| Formula | Space group | Theory | Stiffness coefficient c13 [GPa] |
|---|---|---|---|
| intermetallic ScCa₂ThRu | P4/mmm, No. 123 | ML-r2SCAN meta-GGA | 26 |